Nb2Ni3S8 (Pbam) | ML-r2SCAN meta-GGA | mean κ_lat at 300 K with no phonon–isotope scattering (r2SCAN phonon BTE): 17 W/mK
Fddd InOF(100) on Fm-3m SrO(100) | ML-r2SCAN+rVV10 with HSE06 band edges | VBO (film relative to the substrate): -2.2 eV
NaAs(PO4)2 (#12) | ML-r2SCAN meta-GGA | electron band mass: 1.1 m₀
Ba8Sn3Se2S18 (#148), temperature: 300 | ML-r2SCAN meta-GGA | mean κ_lat at 300 K with no phonon–isotope scattering (r2SCAN phonon BTE): 0.7 W/mK